Estimates for ideal, clean interfaces

Formula & Theory & Remark & Work of separation [J/m²] \\
\hline
Zr3AlN (021) [Cmcm]/Rb2PtC2 (10-10) [P-3m1] junction & ML-r2SCAN+rVV10 & this method failed a lab check: work of separation & 0.94 \\
Pm-3m PdCu3(111) on Fd-3m PrMg2(111) & ML-r2SCAN+rVV10 & - & 2.61 \\